At the ML-r2SCAN+rVV10 shifted to the HSE06 gap level, Mg2Hg2O3(OH)2 [P-3m1, trigonal] shows a Abbe number of 15.4.
At the ML-r2SCAN+U shifted to the HSE06 gap level, Cs3Mn2CoF9 [R-3m, rhombohedral] shows a Abbe number of 79.
According to ML-r2SCAN+rVV10 shifted to the HSE06 gap, Rb2F2Te [C2/c, monoclinic] has a Abbe number of 8.9.
According to ML-r2SCAN shifted to the HSE06 gap, Rb2SrHgF6 [Fm-3m, cubic] has a Abbe number of 65.
According to ML-r2SCAN+rVV10 shifted to the HSE06 gap, MnCuO4F4 [P212121] has a Abbe number of 5.55.
According to ML-r2SCAN shifted to the HSE06 gap, Cs2Ca3Al2F14 [Cc, monoclinic] has a Abbe number of 106.
According to ML-r2SCAN+rVV10 shifted to the HSE06 gap, C18H10Cl2N2S [P-1] has a Abbe number of 10.3.
According to ML-r2SCAN shifted to the HSE06 gap, KPa(BO3)2 [C2/c, monoclinic] has a Abbe number of 44.0.
At the ML-r2SCAN shifted to the HSE06 gap level, CsInZrF6 [P312, trigonal] shows a Abbe number of 27.2.
At the ML-r2SCAN+rVV10 shifted to the HSE06 gap level, K2HfCl6 (potassium hexachlorohafnate) [C2/m, monoclinic] shows a Abbe number of 34.3.
According to ML-r2SCAN shifted to the HSE06 gap, Ac18P4W3O44 [R-3m] has a Abbe number of 20.8.
At the ML-r2SCAN+U shifted to the HSE06 gap level, BaMoF4 [P2_1/c, monoclinic] shows a Abbe number of 32.9.
At the ML-r2SCAN+rVV10 shifted to the HSE06 gap level, CaB12N4H10Y2 [P-1, triclinic] shows a Abbe number of 18.3.
At the ML-r2SCAN+rVV10 shifted to the HSE06 gap level, Sn14H38As4NiO10 [P-1] shows a Abbe number of 10.3.
According to ML-r2SCAN shifted to the HSE06 gap + SOC, Be3Ga2Si6O18 [C222, orthorhombic] has a Abbe number of 77.
According to ML-r2SCAN+rVV10 shifted to the HSE06 gap, Ca2SeI2 [R-3m, rhombohedral] has a Abbe number of 21.0.